| Formula | Method | Remark | Work of separation [J/m²] |
|---|---|---|---|
| Fe(110) coating on sinoite-structured Si₂N₂O(010) | ML-r²SCAN+rVV10 | this method failed a lab check | 2.71 |
| Ga(010) coating on Y-ended aluminium diboride-structured YB₂(0001) | ML-r²SCAN+rVV10 | this method failed a lab check | 2.59 |
| Pt₃Sn(111) coating on tungsten carbide-structured MoC(10−10) | ML-r²SCAN+rVV10 | this method failed a lab check | 3.46 |
| Pt(001) coating on α-MoB-structured MoB(110) | ML-r²SCAN+rVV10 | this method failed a lab check | 4.48 |
| Pd(001) coating on thortveitite-structured Y₂Si₂O₇(110) | ML-r²SCAN+rVV10 | this method failed a lab check | 1.15 |
| AgMg(110) coating on rock salt-structured TiC(110) | ML-r²SCAN+rVV10 | this method failed a lab check | 2.80 |
| Cu(001) coating on Al-ended 211 MAX-structured Ti₂AlN(0001) | ML-r²SCAN+rVV10 | this method failed a lab check | 3.48 |
| Cu(111) coating on C40-structured NbSi₂(11−21) | ML-r²SCAN+rVV10 | this method failed a lab check | 3.20 |
| Sn(100) coating on ThH2-structured Pt₂Si(101) | ML-r²SCAN+rVV10 | this method failed a lab check | 1.93 |
| Ti(0001) coating on fluorite-structured PbF₂(110) | ML-r²SCAN+rVV10 | this method failed a lab check | 3.16 |
| CoAl(110) coating on In₂O₃(11−20) (corundum type) | ML-r²SCAN+rVV10 | this method failed a lab check | 2.30 |
| Rh(111) on Ta2O5(110) (B-type pentoxide structure) | ML-r²SCAN+rVV10 | this method failed a lab check | 1.41 |
| Li(110) coating on Ta-ended 211 MAX-structured Ta₂AlC(0001) | ML-r²SCAN+rVV10 | this method failed a lab check | 2.33 |
| Cr(110) on ZnAl2O4(001) (spinel structure) | ML-r²SCAN+rVV10 | this method failed a lab check | 1.41 |
| Pt(111) coating on ilmenite-structured MgTiO₃(10−14) | ML-r²SCAN+rVV10 | this method failed a lab check | 1.06 |
| Pt3Sn(111) on Ti5Si3(10−10) (Mn5Si3 structure) | ML-r²SCAN+rVV10 | this method failed a lab check | 4.04 |
| Ca(111) on RhSi(110) (FeSi structure) | ML-r²SCAN+rVV10 | this method failed a lab check | 2.48 |
| Au(111) on PdSi(011) (MnP structure) | ML-r²SCAN+rVV10 | this method failed a lab check | 2.39 |
| V(110) coating on BaO-ended cubic perovskite-structured BaZrO₃(001) | ML-r²SCAN+rVV10 | this method failed a lab check | 1.21 |
| Rh(111) coating on N-ended antiperovskite-structured Ti₃AlN(001) | ML-r²SCAN+rVV10 | this method failed a lab check | 4.46 |
| TiAl(101) coating on WC-ended ζ-Fe2N-structured W₂C(110) | ML-r²SCAN+rVV10 | this method failed a lab check | 4.43 |
| Sb(0001) coating on Sr-ended orthorhombic perovskite-structured SrHfO₃(010) | ML-r²SCAN+rVV10 | this method failed a lab check | 0.36 |
| Ir(111) on Al2SiO5(001) (andalusite structure) | ML-r²SCAN+rVV10 | this method failed a lab check | 0.97 |
| Na(110) on B-ended AlB2(10−14) (aluminium diboride structure) | ML-r²SCAN+rVV10 | this method failed a lab check | 1.39 |
| Pt(001) on TiB(210) (FeB structure) | ML-r²SCAN+rVV10 | this method failed a lab check | 5.31 |
| Hf(0001) coating on Sr-ended orthorhombic perovskite-structured SrZrO₃(010) | ML-r²SCAN+rVV10 | this method failed a lab check | 1.49 |
| In(101) coating on fluorite-structured CdF₂(111) | ML-r²SCAN+rVV10 | this method failed a lab check | 0.53 |
| Sr(111) coating on rock salt-structured ZrC(001) | ML-r²SCAN+rVV10 | this method failed a lab check | 1.25 |
| Al(111) coating on C-ended tungsten carbide-structured MoC(0001) | ML-r²SCAN+rVV10 | this method failed a lab check | 5.05 |
| NiAl(110) coating on B-ended aluminium diboride-structured VB₂(0001) | ML-r²SCAN+rVV10 | this method failed a lab check | 3.52 |
| Rh(111) coating on anti-CdI2-structured Ta₂C(0001) | ML-r²SCAN+rVV10 | this method failed a lab check | 6.32 |
| Pt(111) coating on paratellurite-structured TeO₂(100) | ML-r²SCAN+rVV10 | this method failed a lab check | 0.76 |